Surrogate-model predictions

At the surrogate HSE06 level, an indium-on-hafnium substitution adjacent to a hafnium-site vacancy (In_{Hf}–V_{Hf}) in monoclinic HfO2 [P2_1/c] shows a binding energy of the complex for Fermi level at the host's own trapped hole's level (positive = bound) of 0.46 eV.